Estimates for ideal, clean interfaces

ML-estimated r2SCAN+rVV10 run on P-3m1 Ti2O(0001) on C2/m MnPS3(001) (remark: this method failed a lab check: work of separation) finished: work of separation = 3.44 J/m²
ML-estimated r2SCAN+rVV10 run on film of A15 W(100) on orthorhombic perovskite SrNbO3(101) finished: work of separation = 3.21 J/m²
ML-estimated r2SCAN+rVV10 run on film of tetragonal BaNb4O6(001) on orthorhombic InBr(010) (remark: this method failed a lab check: work of separation) finished: work of separation = 0.62 J/m²
ML-estimated r2SCAN+rVV10 run on film of hexagonal YB2(10-10) on face-centered cubic Pt(110) finished: work of separation = 6.1 J/m²
ML-estimated r2SCAN+rVV10 run on P42/mnm FeF2(001) on R-3m YOF(0001) finished: work of separation = 0.77 J/m²
ML-estimated r2SCAN+rVV10 run on film of cubic Nb3Ge(100) on B1 ErAs(100) finished: work of separation = 2.15 J/m²
ML-estimated r2SCAN+rVV10 run on P4/mmm Ca3BN3(110) on Cmc21 Si2N2O(100) finished: work of separation = 1.77 J/m²
ML-estimated r2SCAN+rVV10 run on I41md TaAs(001) on Fm-3m Ir(111) finished: work of separation = 6.33 J/m²
ML-estimated r2SCAN+rVV10 run on Fm-3m Pd(110) on R-3 SbI3(01-12) (remark: this method failed a lab check: work of separation) finished: work of separation = 2.09 J/m²
ML-estimated r2SCAN+rVV10 run on film of rhombohedral KYS2(10-11) on trigonal SrZn2As2(0001) finished: work of separation = 0.55 J/m²
ML-estimated r2SCAN+rVV10 run on film of antifluorite Rh2P(111) on rhombohedral PdCoO2(01-12) finished: work of separation = 1.88 J/m²
ML-estimated r2SCAN+rVV10 run on film of cubic AuZn(100) on cubic Ta3Al2C(100) finished: work of separation = 3.71 J/m²
ML-estimated r2SCAN+rVV10 run on film of tetragonal CuGaS2(101) on cubic Ar(111) finished: work of separation = 0.15 J/m²
ML-estimated r2SCAN+rVV10 run on film of cubic CoCr2O4(100) on orthorhombic PrScO3(100) finished: work of separation = 2.39 J/m²
ML-estimated r2SCAN+rVV10 run on Fm-3m SrCl2(111) on P-3m1 BaMg2P2(0001) finished: work of separation = 0.32 J/m²
ML-estimated r2SCAN+rVV10 run on film of hexagonal SrPd5(0001) on hexagonal Na3Sb(0001) (remark: this method failed a lab check: work of separation) finished: work of separation = 2.13 J/m²